# Learned estimates of DFT results

We ran ML-r2SCAN+rVV10 on a two-layer ZrPI slab (remark: this method failed a lab check) and found that its interfacial work of separation is 0.277 J m-2.
When the (001) surface of barium hafnium sulfide (Ba6Hf5S16) (I4/mmm) (from the bulk band edges) is calculated with ML-hybrid DFT (HSE06), the E_vac − E_VBM is 4.61 eV.
We ran ML-DFT (r2SCAN) on CsNa2 (P63/mmc) and found that its ρ(300 K) is 31.6 micro-ohm cm.
We ran ML-r2SCAN+rVV10 with HSE06 band edges on a film of NiAl(110) on MgCO3(10−14) and found that its Schottky barrier Φn is 2.72 eV.
We ran ML-DFT (r2SCAN) on CsY5Fe3Se7 (P21/m) and found that its heat of formation is -1.54 eV/atom.
When amorphous Ge31As22S47 is calculated with ML-r2SCAN with HSE06's shift (remark: a learned potential made the glass; this method failed a lab check), the estimated Tauc gap is 1.45 eV.
We ran ML-r2SCAN+rVV10 on ScVO4(100) [I41/amd]/TmIn3(111) [Pm-3m], coincidence cell 3 (remark: this method failed a lab check) and found that its separation work is 1.31 J m-2.
We ran ML-DFT (r2SCAN) on the (11-2) surface of NiGa5 intermetallic (C2/m) and found that its work function is 4.33 eV.
We ran ML-r2SCAN with HSE06's shift on non-crystalline strontium-germanium-silicon-selenium (44 at.% Sr, 26 at.% Ge, 6 at.% Si and 24 at.% Se) (remark: a learned potential made the glass; this method failed a lab check) and found that its estimated Tauc gap is 1.81 eV.
When Mg4Pd2Zn intermetallic (R-3m) is calculated with ML-DFT (r2SCAN), the heat of formation is -0.44 eV/atom.
When the ordered Sn0.125Ge0.875P2(001) surface (Pm) (from the bulk band edges) is calculated with ML-DFT (r2SCAN), the E_vac − E_VBM is 5.28 eV.
We ran ML-r2SCAN+rVV10 on a neutral Si vacancy (VSi) in SnSi4Te4Se (R3m) (Si-rich growth conditions) and found that its defect formation energy is -0.48 eV.